Compound  Symmetry  Functional  Linear absorption coefficient (direct transitions, 589 nm) [per μm]
LiYTe2  Pmmn  ML-r2SCAN+rVV10 shifted to the HSE06 gap  0
triclinic Si$_{14}$H$_{19}$NO$_{5}$  No. 1  ML-r2SCAN+rVV10 shifted to the HSE06 gap  0
Li4Mg3CrO8  R-3m  ML-r2SCAN shifted to the HSE06 gap  9
rhombohedral NaBaY(BO$_{3}$)$_{2}$  No. 148  ML-r2SCAN shifted to the HSE06 gap  0